# ML estimates for known or invented materials (not simulated directly)

ML-r²SCAN with HSE06 band edges predicts that a PtCoO2/aluminum arsenide (001) Schottky contact (remark: this method failed a lab check) has an n-type SBH of 1.23 eV.

ML-r²SCAN with HSE06 band edges gives a TiGa3/SiGe (100) Schottky contact (remark: this method failed a lab check) an n-type SBH of 0.57 eV.

ML-r²SCAN with HSE06 band edges predicts that a Rh2Ge/germanium (111) Schottky contact (remark: this method failed a lab check) has an n-type SBH of 0.68 eV.

ML-r²SCAN with HSE06 band edges gives PdSn on 6H-SiC(000-1) (remark: this method failed a lab check) an n-type SBH of 1.21 eV.

ML-r²SCAN with HSE06 band edges predicts that a Ni3Ge/gallium phosphide (100) Schottky contact (remark: this method failed a lab check) has an n-type SBH of 1.22 eV.

ML-r²SCAN with HSE06 band edges predicts that an YPt3/indium phosphide (110) Schottky contact (remark: this method failed a lab check) has an n-type SBH of 0.34 eV.

ML-r²SCAN with HSE06 band edges gives Pt2Ga3 on CdS(000-1) (remark: this method failed a lab check) an n-type SBH of 0.32 eV.

ML-r²SCAN with HSE06 band edges gives TaPd3 on Si(111), with segregated Sb (remark: this method failed a lab check) an n-type SBH of 0.46 eV.

ML-r²SCAN with HSE06 band edges predicts that Ni3Sn4 on CdZnTe2(001) (remark: this method failed a lab check) has an n-type SBH of 0.70 eV.

ML-r²SCAN with HSE06 band edges predicts that a MoPt2Si3/cadmium selenide (10-10) Schottky contact (remark: this method failed a lab check) has an n-type SBH of 0.05 eV.

ML-r²SCAN with HSE06 band edges predicts that a titanium monosulfide/AlGaN2 (000-1) Schottky contact (remark: this method failed a lab check) has an n-type SBH of 1.49 eV.

ML-r²SCAN with HSE06 band edges gives a PdGa/AlGaSb2 (001) Schottky contact (remark: this method failed a lab check) an n-type SBH of 0.50 eV.

ML-r²SCAN with HSE06 band edges predicts that a LaRu2/zinc telluride (001) Schottky contact (remark: this method failed a lab check) has an n-type SBH of 0.62 eV.

ML-r²SCAN with HSE06 band edges predicts that a titanium disilicide/diamond (100) Schottky contact (remark: this method failed a lab check) has an n-type SBH of 3.80 eV.

ML-r²SCAN with HSE06 band edges predicts that ZrAg on SiGe(001) (remark: this method failed a lab check) has an n-type SBH of 0.45 eV.

ML-r²SCAN with HSE06 band edges predicts that a Ta3B4/Cd2SeTe (001) Schottky contact (remark: this method failed a lab check) has an n-type SBH of 0.04 eV.

ML-r²SCAN with HSE06 band edges gives a lanthanum dicarbide/4H-SiC (000-1) Schottky contact (remark: this method failed a lab check) an n-type SBH of 2.17 eV.

ML-r²SCAN with HSE06 band edges gives a Mo3Ge/gallium arsenide (100) Schottky contact (remark: this method failed a lab check) an n-type SBH of 0.63 eV.

ML-r²SCAN with HSE06 band edges gives a Ti5Sn3/cadmium selenide (000-1) Schottky contact (remark: this method failed a lab check) an n-type SBH of 0.01 eV.

ML-r²SCAN with HSE06 band edges predicts that a platinum monogermanide/zinc oxide (0001) Schottky contact (remark: this method failed a lab check) has an n-type SBH of 0.28 eV.

ML-r²SCAN with HSE06 band edges predicts that a LaIr5/boron phosphide (110) Schottky contact (remark: this method failed a lab check) has an n-type SBH of 1.36 eV.

ML-r²SCAN with HSE06 band edges predicts that an Ag3In/SiGe (100) Schottky contact (remark: this method failed a lab check) has an n-type SBH of 0.80 eV.

ML-r²SCAN with HSE06 band edges gives a ScCu/silicon (111) Schottky contact, with F segregation (remark: this method failed a lab check) an n-type SBH of 0.20 eV.

ML-r²SCAN with HSE06 band edges predicts that a NbAu2/zinc oxide (10-10) Schottky contact (remark: this method failed a lab check) has an n-type SBH of -0.19 eV.